Machine-learning estimates, not calculations

- zincblende BAs, migration of the La$_{B}$–Vac$_{B}$ pair, charge state +3: surrogate hybrid DFT (HSE06) migration barrier 4.17 eV